Machine-learning estimates, not calculations

rutile titanium(IV) oxide [P4$_{2}$/mnm, No. 136], diffusion of interstitial Fe, triply positive / ML-r2SCAN / migration barrier 0.78 eV
diamond-cubic Ge [Fd-3m], vacancy of Ge next to interstitial Fe / ML-HSE06 / binding energy for neutral defects (positive = bound) 1.96 eV
m-zirconium(IV) oxide, Zn–Ti complex (ZnZr–TiZr) / ML-HSE06 / binding energy for Ti$_\text{Zr}^{•}$ + Zn$_\text{Zr}^{•}$ → (Ti$_\text{Zr}$-Zn$_\text{Zr}$)$^{••}$ (positive = bound) 0.2 eV
wurtzite AlN [P63mc], Ca on Al's site next to Sc on Al's site / ML-predicted HSE06 (remark: shallow levels aren't counted) / (-/0) CTL above the VBM 1.08 eV
elemental silicon, Li–Ag complex (LiSi–AgSi) / surrogate HSE06 (remark: shallow levels aren't counted) / (-/0) CTL above the VBM 0.6 eV
cubic scandium sesquioxide, Ga–Be complex (GaSc–BeSc) / estimated HSE06 / binding energy for Fermi level in the middle of the gap (positive = bound) 0.23 eV
4H-carborundum, Li–H complex (Li$_\text{i}$–H$_\text{i}$) / surrogate HSE06 / binding energy for Fermi level in the middle of the gap (positive = bound) 0.8 eV
indium monophosphide, P–As complex (PIn–AsIn) / ML-estimated HSE06 / binding energy for Fermi level at the conduction band minimum (positive = bound) 0.57 eV